ML estimates (not first-principles results):

formula & method & interfacial energy [J m-2] \\
\hline
interface between La$_2$Sn$_5$ and β-Ga$_2$O$_3$ (100) & ML-DFT-r2SCAN & -1.85 \\
interface between MgRh and 6H-SiC (000$\bar{1}$) & ML-DFT-r2SCAN & 1.15 \\
interface between BaSi$_6$ and InAlAs$_2$ (001) & ML-DFT-r2SCAN & -0.63 \\
interface between ScAs and Si (110), with interfacial La & ML-DFT-r2SCAN & 0.58 \\
interface between Ru and BAs (110) & ML-DFT-r2SCAN & 1.54 \\
interface between Rh$_3$Se$_8$ and diamond (111) & ML-DFT-r2SCAN & 3.70 \\
Co2Si on AlGaN2(10-10) & ML-DFT-r2SCAN & 2.37 \\
interface between NbCr$_2$ and Ge (111) & ML-DFT-r2SCAN & 0.59 \\
interface between VIr$_3$ and CdSe (10$\bar{1}$0) & ML-DFT-r2SCAN & 1.59 \\
interface between IrGa and H-terminated diamond (110) & ML-DFT-r2SCAN & 0.11 \\
interface between MoAl$_5$ and β-Ga$_2$O$_3$ (001) & ML-DFT-r2SCAN & -2.51 \\
interface between LaIr$_5$ and Si (111) & ML-DFT-r2SCAN & -1.93 \\
interface between Zr$_2$Ga and AlGaN$_2$ (000$\bar{1}$) & ML-DFT-r2SCAN & -1.10 \\
interface between YRh$_5$ and Ge (110) & ML-DFT-r2SCAN & -1.48 \\
interface between K and CdSe (000$\bar{1}$) & ML-DFT-r2SCAN & -2.06 \\
interface between NbNi$_3$ and BP (001) & ML-DFT-r2SCAN & 1.20 \\
interface between Hf$_2$Si and ZnO (10$\bar{1}$0) & ML-DFT-r2SCAN & -3.19 \\
interface between Y$_5$Si$_3$ and SiGe (001) & ML-DFT-r2SCAN & 0.11 \\
interface between Hf$_5$Sn$_3$ and AlN (0001) & ML-DFT-r2SCAN & 1.95 \\
interface between Sc$_3$RuC$_4$ and CdS (0001) & ML-DFT-r2SCAN & -1.71 \\
interface between PdBi$_2$ and Ge (110) & ML-DFT-r2SCAN & 0.64 \\
interface between Hf$_2$Si and InAlP$_2$ (110) & ML-DFT-r2SCAN & 0.62 \\
interface between LaC$_2$ and InGaAs$_2$ (110) & ML-DFT-r2SCAN & -0.40 \\
interface between Pt$_3$Ga and ZnS (001) & ML-DFT-r2SCAN & 1.06 \\
interface between Y$_3$Au$_2$ and CdTe (001) & ML-DFT-r2SCAN & -0.94 \\
interface between PdGe and diamond (001) & ML-DFT-r2SCAN & 4.37 \\
interface between NbSn$_2$ and diamond (001) & ML-DFT-r2SCAN & 4.30 \\
interface between TaAl$_3$ and SiGe (001) & ML-DFT-r2SCAN & 1.22 \\
interface between WNi$_4$ and β-Ga$_2$O$_3$ (100) & ML-DFT-r2SCAN & 2.31 \\
YGa2 on InAlAs2(001) & ML-DFT-r2SCAN & -0.04 \\
interface between CoSi and Ga$_2$AsP (001) & ML-DFT-r2SCAN & 1.85 \\
interface between Pt$_2$Te$_3$ and InP (110) & ML-DFT-r2SCAN & 0.52 \\